compound & space group & functional & mean sound speed [km/s] \\
\hline
Ca1 Ga6 Ni1 & P4/mmm, no. 123 & ML-r²SCAN & 2.74 \\
Nb1 Ni2 Si2 Zr1 & P-3m1, no. 164 & ML-r²SCAN & 4.37 \\
Co4 Hf1 Si6 & I-42m, no. 121 & ML-r²SCAN & 3.93 \\
YAu4Sn3 & P4/mmm & ML-r²SCAN & 1.202 \\
Ho3 N4 Os1 & C2/m, no. 12 & ML-r²SCAN & 3.56 \\
Al1 Dy1 Ge1 Ni2 & Imm2, no. 44 & ML-r²SCAN & 2.92 \\
H1 I1 Mn1 O4 & Pnma, no. 62 & ML-r2SCAN+rVV10 & 2.55 \\
F6 Fr2 K1 Sc1 & Fm-3m, no. 225 & ML-r²SCAN & 2.04 \\
Ge1 Ni6 Np1 Si2 & C2/m, no. 12 & ML-r²SCAN & 3.03 \\
Cr2 Mn1 O8 Ru1 & Cmmm, no. 65 & ML-r2SCAN+U & 5.03 \\
K3 Np2 S6 Tl1 & Pc, no. 7 & ML-r2SCAN+rVV10 & 2.17 \\
Ca3 H3 Na1 O6 Zn1 & P2_13, no. 198 & ML-r2SCAN+U+rVV10 & 3.70 \\
Br1 F1 H3 N1 O3 P7 & P2_1, no. 4 & ML-r2SCAN+rVV10 & 2.00 \\
Al1 La2 N1 Y1 & P4/mmm, no. 123 & ML-r²SCAN & 3.38 \\
Au1 Cu1 Ga2 S4 & Fmm2, no. 42 & ML-r²SCAN & 2.44 \\
La1 Pd1 Sc2 & Cmcm, no. 63 & ML-r²SCAN & 2.27 \\